These notes report only estimates from a machine-learned model of what the named methods would give, not calculations or measurements. Some random noise has been added.

Surrogate r2SCAN relaxed work of adhesion for the Ag(111)/Al2O3(0001) (corundum structure) junction incorporating F at a dose of 1.4e15 cm^-2 (remark: not checked against measurements): 1.84 J/m2.
According to surrogate HSE06, the neutral-pair binding energy (positive when the pair is more stable than its separate neutral parts) for a single O interstitial adjacent to F substituting for O in HfO2 (Pca21) equals 4.09 eV.
Density functional theory with surrogate HSE06 puts the neutral-pair binding energy (positive when the pair is more stable than its separate neutral parts) for the Li-on-Ge substitution directly beside a single Pt atom replacing Si in SiGe at 2.5 eV.
For the first-neighbour pair formed by interstitial Ag and a single Cu interstitial in α-quartz SiO2, the binding energy (cost of moving the two defects far apart, all species neutral) expected from surrogate HSE06 is 0.4 eV.
